ML estimates:

rhombohedral Cs₄RbK₃Br₈ (R-3m, #166)
functional: ML-r²SCAN+rVV10
hole mass: 3.7 m_e

triclinic CaV₂O₆·4H₂O (P-1, #2)
functional: ML-r2SCAN
hole mass: 10.3 m_e

Ba3GaS4Cl (Pnma)
functional: ML-r²SCAN+rVV10
hole mass: 1.67 m_e

triclinic C₃₀H₂₈O₄Cr₄ (P-1, #2)
functional: ML-r²SCAN+rVV10
hole mass: 34 m_e

Ac(SiN2)F (Cmcm)
functional: ML-r2SCAN
hole mass: 1.10 m_e

orthorhombic LaAuSnSe₂S (Cmcm, #63)
functional: ML-r2SCAN
hole mass: 0.53 m_e

tetragonal Li₂CdZrF₈ (I-4, #82)
functional: ML-r2SCAN
hole mass: 14.6 m_e

monoclinic Rb₃VTe₃Se (P2₁, #4)
functional: ML-r²SCAN+rVV10
hole mass: 1.76 m_e

hexagonal Ho₃CuSnSe₇ (P6₃, #173)
functional: ML-r2SCAN
hole mass: 0.98 m_e

monoclinic Cs₂AlOHF₅ (P2, #3)
functional: ML-r²SCAN+rVV10
hole mass: 28.2 m_e

monoclinic Cs₂VOSe₂ (C2/m, #12)
functional: ML-r²SCAN+rVV10
hole mass: 12.1 m_e

monoclinic Rh₂SeSF₂ (Cm, #8)
functional: ML-r²SCAN+rVV10
hole mass: 1.70 m_e

triclinic TlFe₅HgOF₁₂ (P-1, #2)
functional: ML-r²SCAN+U
hole mass: 23.8 m_e

monoclinic C₆N₂P₂S₂Cl₂ (P2₁/c, #14)
functional: ML-r²SCAN+rVV10
hole mass: 2.22 m_e

orthorhombic YRhO₃ (Pnma, #62)
functional: ML-r2SCAN
hole mass: 2.34 m_e

orthorhombic SrPbHf₂O₆ (Imm2, #44)
functional: ML-r2SCAN
hole mass: 1.28 m_e

K6UTe2Mo4W2O30 (C2/m)
functional: ML-r2SCAN
hole mass: 9.2 m_e

Al3SnO6 (R-3)
functional: ML-r2SCAN
hole mass: 3.2 m_e

trigonal BiAlTeO₆ (P312, #149)
functional: ML-r2SCAN
hole mass: 0.62 m_e

orthorhombic GaAlSiO₅ (Pnma, #62)
functional: ML-r2SCAN
hole mass: 3.7 m_e

orthorhombic YTeCl (Pmmn, #59)
functional: ML-r²SCAN+rVV10
hole mass: 0.48 m_e

Sn(NH3)ICl (C2/m)
functional: ML-r²SCAN+rVV10
hole mass: 0.92 m_e

hexagonal ZnGa₂TiO₆ (P6₃mc, #186)
functional: ML-r2SCAN
hole mass: 3.3 m_e

monoclinic NaPrP₂S₆ (P2₁/c, #14)
functional: ML-r2SCAN
hole mass: 2.67 m_e